Surrogate-model predictions

When Re_i migration in Sc2O3 (Ia-3, #206) (bixbyite, q = +2) is calculated with ML-estimated r2SCAN, the migration barrier is 2.08 eV. When Si on Al's site next to interstitial C in wurtzite AlN (P63mc) is calculated with ML-predicted HSE06, the binding energy (positive if they attract) (Si_Al(+1) + C_i(0) → Si_Al–C_i(+1)) is 0.48 eV. When B on Si's site next to interstitial K in β-Si3N4 (P63/m) is calculated with ML-HSE06, the binding energy (positive if they attract) (Fermi level at the valence band's top) is 0.61 eV. We ran ML-predicted HSE06 on the Li interstitial paired with C substituting for Si in α-quartz SiO2 (P3221, #154) (remark: shallow levels aren't counted) and found that its transition level above valence band (0/-1) is 5.82 eV. When the Mn interstitial paired with Si on the C site in 4H-SiC is calculated with estimated HSE06 (remark: shallow levels aren't counted), the transition level below conduction band (+1/0) is 0.67 eV. We ran ML-estimated HSE06 on Ni on C's site next to interstitial H in C (Fd-3m) and found that its binding energy (positive if they attract) (Fermi level at mid-gap) is 2.36 eV. We ran ML-estimated HSE06 on a substitutional F atom paired with a substitutional As atom in diamond-cubic Ge (remark: shallow levels aren't counted) and found that its transition level below conduction band (0/-1) is 0.07 eV. We ran ML-HSE06 on Y substituting for In paired with C substituting for O in cubic In2O3 and found that its binding energy (positive if they attract) (C_O(+4) + Y_In(0) → C_O–Y_In(+4)) is -0.2 eV. We ran surrogate HSE06 on the H interstitial paired with Mn substituting for Hf in HfO2 (Pca21, #29) and found that its binding energy (positive if they attract) (Fermi level at mid-gap) is 0.78 eV. When In on Ga's site next to interstitial F in β-Ga2O3 (C2/m) is calculated with estimated HSE06, the binding energy (positive if they attract) (between neutral defects) is 0.13 eV. When Se substituting for O paired with C substituting for O in alpha-Al2O3 (R-3c, #167) is calculated with ML-predicted HSE06, the binding energy (positive if they attract) (C_O(+2) + Se_O(0) → C_O–Se_O(+2)) is 1.85 eV. We ran ML-predicted HSE06 on interstitial Be next to interstitial F in diamond cubic Si (Fd-3m) and found that its binding energy (positive if they attract) (Be_i(0) + F_i(-1) → Be_i–F_i(-1)) is 0.75 eV. We ran surrogate HSE06 on Cu substituting for W paired with B substituting for W in 2H-WS2 (P63/mmc, #194) and found that its binding energy (positive if they attract) (B_W(-2) + Cu_W(-1) → B_W–Cu_W(-3)) is -0.18 eV. When Sc substituting for Si paired with P substituting for O in sinoite (Si2N2O) is calculated with ML-HSE06, the binding energy (positive if they attract) (P_O(0) + Sc_Si(-1) → P_O–Sc_Si(-1)) is 0.07 eV. We ran ML-predicted HSE06 on the Cu interstitial paired with C substituting for O in periclase (MgO) and found that its binding energy (positive if they attract) (C_O(0) + Cu_i(+1) → C_O–Cu_i(+1)) is 1.48 eV. We ran surrogate HSE06 on the Ga self-interstitial paired with As substituting for Ga in hexagonal GaN and found that its binding energy (positive if they attract) (As_Ga(0) + Ga_i(+1) → As_Ga–Ga_i(+1)) is 1.63 eV. When the F interstitial paired with Ga substituting for Si in hafnon (HfSiO4) is calculated with ML-predicted HSE06, the binding energy (positive if they attract) (Ga_Si(-1) + F_i(0) → Ga_Si–F_i(-1)) is 0.45 eV. When Pd_i migration in Y2O3 (Ia-3, #206) (bixbyite, q = +1) is calculated with estimated r2SCAN, the migration barrier is 0.78 eV. We ran ML-predicted HSE06 on the O self-interstitial paired with Y substituting for Hf in ordered Hf0.5Zr0.5O2 (Pc, #7) (chemically ordered alloy) (remark: shallow levels aren't counted) and found that its transition level above valence band (+2/+1) is 0.57 eV. When the Na interstitial paired with N substituting for O in hexagonal La2O3 (P-3m1, #164) is calculated with estimated HSE06 (remark: shallow levels aren't counted), the transition level below conduction band (+6/+5) is 4.18 eV. When S on O's site next to Te on O's site in Cu2O (Pn-3m) is calculated with ML-estimated HSE06, the binding energy (positive if they attract) (S_O(0) + Te_O(+2) → S_O–Te_O(+2)) is 0.42 eV. When the vanadium interstitial paired with Si substituting for As in ZB GaAs is calculated with estimated HSE06 (remark: shallow levels aren't counted), the transition level above valence band (+1/0) is 0.75 eV. When Mg substituting for Zn paired with La substituting for Zn in wurtzite ZnO (P63mc, #186) is calculated with estimated HSE06, the binding energy (positive if they attract) (Fermi level at the valence band's top) is 0.02 eV. When Sc substituting for Zn paired with Re substituting for In in ZnGaInO4 (P2/m, #10) (chemically ordered alloy) is calculated with ML-estimated HSE06, the binding energy (positive if they attract) (Re_In(+3) + Sc_Zn(+1) → Re_In–Sc_Zn(+4)) is -0.76 eV.